orthorhombic Sb2Te2Y7 [Imm2] / ML-r2SCAN / formation enthalpy with spin-orbit coupling: -1.1 eV atom⁻¹
tetragonal LaSnZr [P4/nmm] / ML-r2SCAN / ε2^inter(1 eV): 21